Task: estimate the ML-r2SCAN with HSE06's shift result for Ta0.44Si0.33Zr0.18Al0.05Ox glass (remark: a learned potential made the glass; this method failed a lab check).
Answer: estimated E_g (Tauc) 5.03 eV